# Approximate values from a learned model for possibly hypothetical materials (not first-principles results)

According to ML-r2SCAN, tetragonal BaZn₂Sn₂ intermetallic in No. 139 has a ρ(300 K) of 24 μΩ·cm.

According to ML-r2SCAN, BaNi2Sb2 in P4/nmm has a G-modulus of 35 GPa.

At the ML-r2SCAN+rVV10 level, amorphous Zn73Co27 oxynitride with 64% N (remark: a learned potential made the glass) shows a formation energy of -0.5 eV per atom.

At the ML-r2SCAN level, the (10-11) surface of Ti3FeCo6Ag2Ge4 in P-6m2 shows a work function Φ of 4.2 eV.

According to ML-r2SCAN+rVV10, orthorhombic NbCrCo intermetallic in No. 74 has a formation enthalpy of 0.0 eV per atom.

At the ML-r2SCAN+rVV10 with HSE06 band edges level, Te_Sb in orthorhombic sodium gold antimonide (Na₂AuSb) in No. 63 (at the defect's most favorable μ limit) (remark: further charges may be stable) shows a ΔH_f (E_F = E_VBM + E_g/2) of 0.5 eV.

According to ML-r2SCAN, tetragonal hafnium zirconium indium phosphide (HfZrIn₄P₄) in No. 129 has an estimated band-gap energy of 0.0 eV.

According to ML-r2SCAN+rVV10, a (101)-oriented surface of monoclinic aluminum strontium telluride (Al₂SrTe₆) in No. 14 has a surface formation energy of 0.3 J/m2.

According to ML-r2SCAN, one bismuth and one scandium atom with their lattice sites swapped in tetragonal Sc₄GaBi₂ intermetallic in No. 140 (charge: 0) has an antisite pair formation energy (nearby sites) of 3.8 eV.

At the ML-r2SCAN level, a largely disordered CaPt gate electrode on a-HfO₂, with 4.5 interfacial O atoms per nm² (remark: a learned potential made the glass; this method failed a lab check) shows a Φ_m,eff of 3.9 eV.

At the ML-r2SCAN level, amorphous Si49P17Fe34 (remark: a learned potential made the glass) shows a formation energy of 0.0 eV per atom.

According to ML-HSE06, melt-quenched amorphous Te-Ge-Ga (30 at.% Ge and 14 at.% Ga, balance Te) (remark: a learned potential made the glass) has an estimated energy gap excluding band tails of 1.4 eV.